Crystal & Method & Remark & Interface separation energy [J m-2] \\
\hline
Pt(111) on Ta2C(0001) (anti-CdI2 structure) & ML-r2SCAN+rVV10 & this method failed a lab check & 6.13 \\
Pb(001) deposited on Ga-terminated Ti$_2$GaC(0001) & ML-r2SCAN+rVV10 & this method failed a lab check & 1.22 \\
CuPd(110) deposited on LaGaO$_3$(120) & ML-r2SCAN+rVV10 & this method failed a lab check & 1.35 \\
Pt$_3$Sn(111) deposited on Ti$_5$Si$_3$(10−10) & ML-r2SCAN+rVV10 & this method failed a lab check & 4.04 \\
Mo(110) deposited on NiSi$_2$(110) & ML-r2SCAN+rVV10 & this method failed a lab check & 4.24 \\
Ba(110) on TaN(10−10) (tungsten carbide structure) & ML-r2SCAN+rVV10 & this method failed a lab check & 1.73 \\
Ni(111) deposited on WO$_3$(−101) & ML-r2SCAN+rVV10 & this method failed a lab check & 0.85 \\
Sb(0001) on La2SiO5(100) (X1 oxyorthosilicate structure) & ML-r2SCAN+rVV10 & this method failed a lab check & 0.38 \\